Crystal  Symmetry  Case  Functional  Remark  Result
stack of two SiBr monolayers  -  -  ML-r2SCAN+rVV10  this method failed a lab check  work of adhesion (Wad) 0.19 J m⁻²
orthorhombic Au₃BaPd  Cmcm  -  ML-r2SCAN  -  estimated energy band gap 0.0 eV
monoclinic F₈MoSc₂(010) surface  C2/m  from the bulk band edges  ML-r2SCAN+U  -  VBM depth below vacuum 5.0 eV
PbTiₓGe₁₋ₓO₃ (x = 0.25)/KₓNa₁₋ₓNbO₃ (x = 0.5) heterostructure (substrate: LSAT(001))  -  -  an ML model of a dielectric-dependent hybrid+SOC  this method failed a lab check  valence band discontinuity ΔEv (positive if higher in PbTi₀.₂₅Ge₀.₇₅O₃) 0.9 eV